# Output of a DFT surrogate for materials that may not exist

Calculations on Ca3Sr7Si2 in R-3m with ML-r2SCAN yield an imaginary dielectric function ε2 (interband only) at 0.5 eV of 44.2.

Calculations on cubic Mg8Sc8ZnBi7Pd8 in F-43m, No. 216 with ML-r2SCAN yield an imaginary dielectric function ε2 (interband only) at 0.5 eV of 23.1.

Calculations on NiCd2O4 in Pmm2 with ML-r2SCAN yield an imaginary dielectric function ε2 (interband only) at 0.5 eV of 9.5.

Calculations on cubic Ba3SrZr3V15Pd in Pm-3m, No. 221 with ML-r2SCAN yield an imaginary dielectric function ε2 (interband only) at 0.5 eV of 64.

Calculations on hexagonal V4GaC2Zn in P-6m2, No. 187 with ML-r2SCAN yield an imaginary dielectric function ε2 (interband only) at 0.5 eV of 53.

Calculations on tetragonal Mg7ScFe32B32 in P42/nmc, No. 137 with ML-r2SCAN yield an imaginary dielectric function ε2 (interband only) at 0.5 eV of 44.6.

Calculations on Ba2NiBi2 in C2/m with ML-r²SCAN+rVV10 yield an imaginary dielectric function ε2 (interband only) at 0.5 eV of 20.5.

Calculations on tetragonal La2TiAlN in P4/mmm, No. 123 with ML-r2SCAN yield an imaginary dielectric function ε2 (interband only) at 0.5 eV of 34.3.

With ML-r2SCAN, we obtain for monoclinic Mg2Zn7In2 in C2/m, No. 12 an imaginary dielectric function ε2 (interband only) at 0.5 eV of 157.

With ML-r2SCAN, we obtain for tetragonal Ti2Ag5Sn in I4/mmm, No. 139 an imaginary dielectric function ε2 (interband only) at 0.5 eV of 57.

With ML-r2SCAN, we obtain for hexagonal Hf6NiRh2 in P-62m, No. 189 an imaginary dielectric function ε2 (interband only) at 0.5 eV of 85.

Calculations on orthorhombic Tl4Cu4I13 in Cmmm, No. 65 with ML-r²SCAN+rVV10 yield an imaginary dielectric function ε2 (interband only) at 0.5 eV of 7.5.

With ML-r²SCAN+rVV10, we obtain for monoclinic Y4PdPTe2 in P2/m, No. 10 an imaginary dielectric function ε2 (interband only) at 0.5 eV of 40.5.

With ML-r2SCAN, we obtain for CsPdBi in P21/m an imaginary dielectric function ε2 (interband only) at 0.5 eV of 17.6.

Calculations on rhombohedral Fe4CoNi3 in R-3c, No. 167 with ML-r2SCAN yield an imaginary dielectric function ε2 (interband only) at 0.5 eV of 34.1.

Calculations on W2NiPt3 in Pmmm with ML-r2SCAN yield an imaginary dielectric function ε2 (interband only) at 0.5 eV of 57.